However they are worded, all statements below give machine-learned estimates of the named method's results, not calculations or measurements. Some random noise has been added.

Method: estimated r2SCAN; property: interface segregation energy (referenced to the dopant inside the semiconductor, negative if the best interface site attracts it); structure: the Cu interstitial at the Zr2Si/Ge(111) interface (remark: an idealized interface); value: -2.7 eV.
Using estimated r2SCAN, we find that the dopant segregation energy (best interface site relative to the semiconductor interior, negative if the interface is preferred) for C on a host lattice site at an interface site in the Li (bcc)/Ge(110) stack (remark: an idealized interface) is -1.22 eV.
System: Se occupying one Si site at the boundary between Si(111) and a film of ScRu (remark: an idealized interface); functional: estimated r2SCAN; energy of segregation (dopant at the optimal interface site minus dopant in the semiconductor): -2.3 eV.
The estimated r2SCAN functional places the segregation energy (dopant energy at the best interface site minus that inside the semiconductor) for one Mn atom in an interstitial position at the Si(111) face beneath a layer of Hf5Ge3 (Mn5Si3 type) (remark: an idealized interface) at -3.34 eV.
In the estimated r2SCAN description of the O interstitial in the interfacial region of amorphous Al0.6Hf0.4O1.7/SiGe(001) (remark: an idealized interface; a learned potential made the glass), the segregation energy is 0.01 eV.
Q: What is the estimated r2SCAN dopant segregation energy (positive if the dopant prefers the semiconductor interior to every interface site) for C at an interstitial site at the boundary between Ge(001) and a film of Mo8P5 (remark: an idealized interface)? A: -2.66 eV.
According to estimated r2SCAN, the interfacial segregation energy for the Mo2C/Si(110) interface with one Sn atom in place of a host Si atom (remark: an idealized interface) equals about -0.9 eV.
Within estimated r2SCAN, the interfacial segregation energy for Ni2B on Si(001) with Be occupying one Si site at the interface (remark: an idealized interface) comes to -1.6 eV.
With the estimated r2SCAN functional, the interfacial segregation energy for Sn at a site normally held by Si at an interface site in the Ca2N/Si(111) stack (remark: an idealized interface) works out to -0.25 eV.
Using estimated r2SCAN, we find that the segregation energy (negative when the best interface site is more stable than a site inside the semiconductor) for the Nb3Sn (relaxed from COD 1523423)/Si(001) heterointerface hosting a single Al atom replacing Si (remark: an idealized interface) is about -1.39 eV.
For amorphous Y0.8Sr0.2O1.4 on Si(001) with a substitutional Ge atom at the interface (remark: an idealized interface; a learned potential made the glass), the bulk-to-interface transfer energy (dopant energy at the best interface site minus that in the semiconductor) at the estimated r2SCAN level of theory is 0.21 eV.
For an interstitial Na atom sitting between the HfGa2 film and the Ge(001) surface (remark: an idealized interface), the interfacial segregation energy (energy at the preferred interface site, taking the semiconductor interior as zero) expected from estimated r2SCAN is -1.1 eV.
